crystal & space group & functional & width of the photon-energy range with hyperbolic dispersion [eV] \\
\hline
Ag$_8$La$_2$Ba & No. 71 & ML-DFT (r2SCAN) & 0.00 \\
ScMg3Zr4 & P4/mmm & ML-DFT (r2SCAN) & 0.00 \\
Lu$_2$LaSe$_3$ & No. 164 & ML-r2SCAN+rVV10 & 0.00 \\
CoZrSi$_2$ & No. 71 & ML-DFT (r2SCAN) & 0.00 \\
GaZnAu$_2$Ca$_2$ & No. 72 & ML-DFT (r2SCAN) & 0.00 \\
Pd$_2$Mg$_2$La$_3$Si$_4$ & No. 71 & ML-DFT (r2SCAN) & 0.00 \\
Zn$_4$Ge$_2$Pt$_3$Au$_{24}$ & No. 125 & ML-DFT (r2SCAN) & 0.00 \\
GaPd$_{12}$Cr$_3$ & No. 123 & ML-DFT (r2SCAN) & 0.00 \\
SrCa$_4$P$_6$H$_8$Rh$_8$ & No. 160 & ML-DFT (r2SCAN) & 0.01 \\
LaAlCu4 & P-6m2 & ML-DFT (r2SCAN) & 0.00 \\
TiY$_6$P$_3$S$_2$ & No. 12 & ML-DFT (r2SCAN) & 0.00 \\
V$_3$SiB & No. 63 & ML-DFT (r2SCAN) & 0.00 \\
AlPt$_4$Hf & No. 123 & ML-DFT (r2SCAN) & 0.00 \\
YbRu2As2 & I4/mmm & ML-DFT (r2SCAN) & 0.00 \\
Ni$_3$SbSe$_8$ & No. 12 & ML-r2SCAN+rVV10 & 0.00 \\
Ti$_3$PaC$_2$S$_2$ & No. 123 & ML-DFT (r2SCAN) & 0.00 \\
HfZnTa$_2$ & No. 47 & ML-DFT (r2SCAN) & 0.00 \\
Ir$_2$Ti$_2$La & No. 139 & ML-DFT (r2SCAN) & 0.00 \\
Pb$_2$NaBa$_5$O$_4$ & No. 129 & ML-DFT (r2SCAN) & 0.72 \\
Ti2CrMn & P4/mmm & ML-DFT (r2SCAN) & 0.00 \\
Ru$_5$Zr$_2$P$_2$Sb & No. 127 & ML-DFT (r2SCAN) & 0.00 \\
SnZrEu & No. 186 & ML-DFT (r2SCAN) & 0.00 \\
Zn$_{12}$CuNi$_3$ & No. 123 & ML-DFT (r2SCAN) & 0.00 \\
Cr$_2$LaC$_2$ & No. 139 & ML-DFT (r2SCAN) & 0.00 \\